# Estimates from a network trained on simulations for possibly hypothetical materials (not calculations)

ML-r2SCAN run on Sc3TaRh12 in P4/mmm, No. 123 finished: ε_2^inter(2 eV) = 23
ML-r2SCAN shifted to the HSE06 gap+SOC run on Hf2Pt2GaSb in I-42d, No. 122 finished: ordinary refractive index at 589 nm = 4.9
ML-r2SCAN+rVV10 run on Ba6Pt2As in C2/m, No. 12 finished: T_vis of a 10 nm film = 60 %
ML-r2SCAN with HSE06's shift run on amorphous Fe81Yb14Si5 oxide (remark: a learned potential made the glass; this method failed a lab check) finished: refractive index at 633 nm = 2.02
ML-r2SCAN+rVV10 run on CsTl2NbS4 in I-42m, No. 121 finished: elastic stiffness C13 = 16 GPa
ML-r2SCAN run on Pd2InGa2 in C2/m, No. 12 finished: mean ε2 over 800–2500 nm (interband only, no Drude term) = 29
ML-r2SCAN run on FrK2NpCoF10 in R-3, No. 148 finished: splitting between the top valence band and the next same-spin band = 0.02 eV
ML-r2SCAN+rVV10 run on La6As5F in C2/m, No. 12 finished: ε_2^inter(2 eV) = 5.2
ML-r2SCAN+U+rVV10 run on TiOBr in Pmmn, No. 59, absolute temperature 300 K finished: phonon frequency at which cumulative κ_lat reaches 90% of the total = 383 cm⁻¹
ML-r2SCAN run on Ti5AuIn2 in I4/mmm, No. 139 finished: mean atomic volume = 18 Å^3/atom
ML-r2SCAN run on CoRhAs2 in P21/m finished: R(650 nm) = 50 %
ML-HSE06 run on Cu2ZnSiTe2S2 in Fmm2, No. 42, copper vacancy (remark: further charges may be stable) finished: transition level ε(0/−1) measured down from the CBM = 1.0 eV
ML-r2SCAN+rVV10 shifted to the HSE06 gap run on CsSb in P2_1/c, No. 14 finished: refractive index at 589 nm = 3.2
ML-r2SCAN run on MgCr6Sn in I4/mmm, No. 139 finished: ε_2^inter(1 eV) = 24
ML-r2SCAN shifted to the HSE06 gap run on YCd4S(BS3)3 in P-42m, No. 111 finished: Abbe number V_d = 17
ML-r2SCAN shifted to the HSE06 gap+SOC run on Li2PbCdF8 in Cmmm, No. 65 finished: absorption threshold for vertical transitions at α = 10 μm⁻¹ = 5.3 eV